# Approximate values from a learned model for possibly hypothetical materials

Calculations on rhombohedral sodium metatantalate [R3c, rhombohedral] with ML-DFT-r2SCAN yield a static εr of 51.3.

Calculations on tetragonal silver selenide Ag3Se2 [P-42_1m, tetragonal] with ML-optB86b-vdW yield a predicted energy band gap of 0.00 eV.

Calculations on glassy Ge–Si–Te (23 at.% Ge, 7 at.% Si and 70 at.% Te) with ML-DFT-HSE06 (remark: a learned potential made the glass) yield a predicted electronic band gap ignoring tail states of 1.31 eV.

With ML-r2SCAN with HSE06's shift, we obtain for amorphous Sb29In24Te47 (remark: a learned potential made the glass; this method failed a lab check) a predicted Eg (Tauc) of 0.43 eV.